Surrogate-model predictions

Pt(001) on CaTiO3(100) (orthorhombic perovskite structure) / estimated r²SCAN+rVV10 (remark: this method failed a lab check: a work of adhesion's change between two substrates) / work of interfacial separation per unit area 1.1 J/m^2
Nb3Au(110)/LuRh2(110) / estimated r²SCAN+rVV10 / interface separation energy 5.5 J/m^2